Compound; Symmetry; Case; Theory; Remark; Result
(Al2O3)0.754(SiO2)0.158(BaO)0.088 glass; -; -; ML-r²SCAN; a learned potential made the glass; low-frequency dielectric constant 8.4
tetragonal Dy4 O7 Se3 Si2; I41/amd; point defect Va_O, at the defect's most favorable μ limit; ML-r²SCAN with HSE06 band edges; further charges may be stable; E_form (EF at midgap) 1.45 eV
MoO2(SeO4); P1; -; ML-r²SCAN+D4; -; formation energy from the elements -1.30 eV/atom
Mg3BeTe4; P-43m; -; ML-r²SCAN; -; bulk modulus B0 41.9 GPa